| formula | theory | spacing [Å] |
|---|---|---|
| TiO₂ (110) (rutile type)–Sb (0001) interface | ML-r2SCAN+rVV10 | 2.32 |
| Ir(001) on NiGe(210) (MnP structure) | ML-r2SCAN+rVV10 | 1.61 |